Cu6Au5In (space group #65) was studied in ML-HSE, where its predicted band-gap energy equals 0.00 eV.
Within ML-r²SCAN, MgZrRh (space group #189) is found to have a B_0 of 116 GPa.
Within ML-HSE06, on the structure from r²SCAN+U, LaGd4Fe5O15 (space group I-42m) is found to have a high-frequency dielectric constant of 5.17.
Li8Au2Al (space group #12) was studied in ML-r²SCAN, where its plasma frequency equals 4.92 eV.
Within ML-r²SCAN+rVV10 with HSE06 band edges, O on S's site in BaGeSiS4 (space group P21/m) (in the growth that favours it most) (remark: further charges may be stable) is found to have a midgap formation energy of 0.74 eV.
Within ML-r²SCAN+rVV10, BaCaPd2Ge2 (space group #99) is found to have a plasma frequency of 3.95 eV.
ZnAl2S4 (space group P-3m1) was studied in ML-r²SCAN+rVV10, where its average LTC at 300 K excluding isotope scattering, from r2SCAN Boltzmann transport calculations equals 8.3 W/m·K.
Within ML-r²SCAN, MgPd9In2 (space group #123) is found to have a predicted band-gap energy of 0.00 eV.
The (01-11) surface of WReN2 (space group P-3m1) was studied in ML-GGA-PBEsol, where its surface energy per unit area equals 2.67 J/m^2.
CuInZrTe4 (space group #8) was studied in ML-HSE, where its predicted band-gap energy equals 0.14 eV.
An O vacancy (VO) in C2H7GdO8S (space group #2) (defect formation energy minimized over growth conditions) was studied in ML-r²SCAN with HSE06 band edges (remark: further charges may be stable), where its midgap formation energy equals 1.68 eV.
K2HgSe2 (space group #139) was studied in ML-r²SCAN, where its high-frequency dielectric constant ε_∞ (r2SCAN) equals 3.81.
Within ML-r²SCAN+rVV10, Os(0001) on BeO(10−10) (wurtzite structure) (remark: this method failed a lab check) is found to have a work of separation of 0.86 J/m^2.
LaY2MgC (space group #123) was studied in ML-r²SCAN, where its plasma frequency equals 2.59 eV.
Within ML-r²SCAN, Ni2MoO5 (space group C2/m) (remark: without LO-TO splitting) is found to have an ω_max(Γ) of 937 1/cm.
Within ML-r²SCAN and r²SCAN+rVV10, Ba2CaP2 (space group #13) is found to have a static dielectric constant of 16.8.
the Ta3B2(100)/monoclinic MoO2(010) interface was studied in ML-r²SCAN+rVV10 (remark: this method failed a lab check), where its work of separation equals 3.57 J/m^2.
ZrSc3CuPd (space group I4/mmm) was studied in ML-r²SCAN, from the Fermi surface, where its mean plasma energy ħω_p equals 3.57 eV.
Within ML-r²SCAN+rVV10, a-Al0.56Hf0.24Y0.2O1.099N0.347 (remark: a learned potential made the glass) is found to have a ρ of 5.44 g/cc.
Within ML-r²SCAN, a-Si0.9Sr0.1O0.316N1.056 (remark: a learned potential made the glass) is found to have a static relative permittivity of 8.6.
Within ML-r²SCAN, IrPt3Si2 (space group #147) is found to have a plasma frequency of 3.68 eV.
A neutral Si vacancy (VSi) in Sc6Cu5Si (space group #65) (Si-rich growth conditions) was studied in ML-r²SCAN, where its E_form equals 2.67 eV.
Within an ML model of the study of adsorption in HSE06 (starting from r²SCAN's structures), the (101) surface of TaVP4 (space group P4/nmm) is found to have an OH adsorption energy (HSE06) of -0.70 eV.
Within ML-r²SCAN, Au3Zn4 (space group Immm) is found to have a plasma frequency of 8.22 eV.
Within ML-r²SCAN, CsNa2La3O6 (space group #166) (remark: without LO-TO splitting) is found to have an ω_max(Γ) of 496 1/cm.
Within ML-r²SCAN, Ca3WN4 (space group #31) is found to have a B_0 of 91 GPa.
ZrSi on SiGe(110) was studied in ML-r²SCAN with HSE06 band edges (remark: this method failed a lab check), where its n-type barrier height equals 0.58 eV.
Within ML-r²SCAN, amorphous 71.4SiO2-9.9Ta2O5-18.7SrO (mol%) (remark: a learned potential made the glass) is found to have a predicted electronic band gap taking tail states into account of 4.01 eV.
Within ML-r²SCAN+rVV10 with HSE06 band edges, the PdTe2–HfS2 monolayer interface (remark: this method failed a lab check) is found to have an n-type barrier height of 0.29 eV.
Within ML-r²SCAN, Mo8Cr (space group #139) is found to have a plasma frequency of 5.56 eV.
a crystalline Zn/HfSiO4 gate stack was studied in ML-r²SCAN (remark: a learned potential made the glass; this method failed a lab check), where its effective metal work function equals 4.25 eV.
A neutral Lu vacancy (VLu) in Lu2ZrO5 (space group #62) (Lu-rich growth conditions) was studied in ML-r²SCAN, where its E_form equals 13.15 eV.